Machine-learning estimates, not calculations

F-43m GaSb(100) on Pmmm KAuO2(010) by estimated r2SCAN+rVV10 → work of interfacial separation 0.53 J/m^2
ThNi2(0001) [P6/mmm]/HfO2(10-1) [P21/c] junction by estimated r2SCAN+rVV10 (remark: this method failed a lab check: work of separation) → work of interfacial separation 1.92 J/m^2
HoTl(100) [Pm-3m]/Cr3C(011) [Pnma] junction by estimated r2SCAN+rVV10 → work of interfacial separation 3.83 J/m^2
ScRh3(110) [Pm-3m]/La2O3(0001) [P-3m1] junction by estimated r2SCAN+rVV10 (remark: this method failed a lab check: work of separation) → work of interfacial separation 1.5 J/m^2
V3Si(100) [Pm-3n]/NaYS2(0001) [R-3m] junction by estimated r2SCAN+rVV10 (remark: this method failed a lab check: work of separation) → work of interfacial separation 0.87 J/m^2
NdAlO3(10-11) [R-3c]/La4Ti3O12(01-12) [R-3] junction by estimated r2SCAN+rVV10 → work of interfacial separation 2.33 J/m^2
GaS(0001) [P63/mmc]/PdSe2(001) [Pbca] junction by estimated r2SCAN+rVV10 → work of interfacial separation 0.27 J/m^2
Ti2AlN(0001) [P63/mmc]/Mg4Nb2O9(0001) [P-3c1] junction by estimated r2SCAN+rVV10 (remark: this method failed a lab check: work of separation) → work of interfacial separation 2.95 J/m^2
Pt2B(0001) [P63/mmc]/Ti2C(100) [Fd-3m] junction by estimated r2SCAN+rVV10 → work of interfacial separation 3.86 J/m^2
Pm-3m TiTc(111) on I4/mcm CuAl2(110) by estimated r2SCAN+rVV10 → work of interfacial separation 4.3 J/m^2
MgF2(101) [P42/mnm]/Te2O5(100) [P21] junction by estimated r2SCAN+rVV10 → work of interfacial separation 1.08 J/m^2
I4/mmm SrGa4(103) on Fm-3m Co(111) by estimated r2SCAN+rVV10 → work of interfacial separation 2.72 J/m^2
Fd-3m HfW2(110) on Fm-3m ZrO2(110) by estimated r2SCAN+rVV10 (remark: this method failed a lab check: work of separation) → work of interfacial separation 2.86 J/m^2
LiTl(110) [Pm-3m]/Pb3O4(100) [Pbam] junction by estimated r2SCAN+rVV10 (remark: this method failed a lab check: work of separation) → work of interfacial separation 1.79 J/m^2
VTc(111) [Pm-3m]/TiSi2(010) [Fddd] junction by estimated r2SCAN+rVV10 → work of interfacial separation 4.82 J/m^2
Mo5Si3(100) [I4/mcm]/ScNbO4(010) [P2/c] junction by estimated r2SCAN+rVV10 (remark: this method failed a lab check: work of separation) → work of interfacial separation 1.34 J/m^2
K(110)/TiO2-terminated SrTiO3(001) stack by estimated r2SCAN+rVV10 (remark: this method failed a lab check: a work of adhesion's change between two substrates) → work of separation (WoS) 1.15 J/m^2
SrGa4(112) [I4/mmm]/LiH(100) [Fm-3m] junction by estimated r2SCAN+rVV10 (remark: this method failed a lab check: work of separation) → work of interfacial separation 0.58 J/m^2
Ce(001) on WC-ended W2C(110) (ζ-Fe2N structure) by estimated r2SCAN+rVV10 (remark: this method has passed no lab check, and failed one on pairs that react) → work of separation (WoS) 4.1 J/m^2
Pm-3m Ti3AlN(100) on Fm-3m Pt(110) by estimated r2SCAN+rVV10 → work of interfacial separation 5.24 J/m^2
YPO4(110) [I41/amd]/MgMoN2(0001) [P63/mmc] junction by estimated r2SCAN+rVV10 → work of interfacial separation 0.99 J/m^2
MnPd(110) [P4/mmm]/ZrTe(10-10) [P-6m2] junction by estimated r2SCAN+rVV10 → work of interfacial separation 1.38 J/m^2
CuAl(001) [C2/m]/BaSnO3(110) [Pm-3m] junction by estimated r2SCAN+rVV10 (remark: this method failed a lab check: work of separation) → work of interfacial separation 2.09 J/m^2
InN(11-20) [P63mc]/CuAlO2(01-12) [R-3m] junction by estimated r2SCAN+rVV10 → work of interfacial separation 1.29 J/m^2
Ce(111)/CoSi(001) stack by estimated r2SCAN+rVV10 (remark: this method has passed no lab check, and failed one on pairs that react) → work of separation (WoS) 3.35 J/m^2
CoAl(110) [Pm-3m]/BP(110) [F-43m] junction by estimated r2SCAN+rVV10 (remark: this method failed a lab check: work of separation) → work of interfacial separation 2.75 J/m^2
P21/m ZrTe3(001) on Fm-3m NaCl(100) by estimated r2SCAN+rVV10 (remark: this method failed a lab check: work of separation) → work of interfacial separation 0.22 J/m^2
Hf3AlN(001) [Cmcm]/MgAl2O4(110) [Fd-3m] junction by estimated r2SCAN+rVV10 (remark: this method failed a lab check: work of separation) → work of interfacial separation 1.75 J/m^2
Rb2Se(110) [Fm-3m]/Ga2Se3(010) [Cc] junction by estimated r2SCAN+rVV10 → work of interfacial separation 0.9 J/m^2
Pm-3m Ti3AlC(100) on F-43m VFeSb(110) by estimated r2SCAN+rVV10 (remark: this method failed a lab check: work of separation) → work of interfacial separation 3.26 J/m^2
Sr3V2O8(0001) [R-3m]/ZrO2(111) [Fm-3m] junction by estimated r2SCAN+rVV10 → work of interfacial separation 0.51 J/m^2
Li(110) [Im-3m]/ScAl3C3(0001) [P63/mmc] junction by estimated r2SCAN+rVV10 (remark: this method failed a lab check: work of separation) → work of interfacial separation 1.82 J/m^2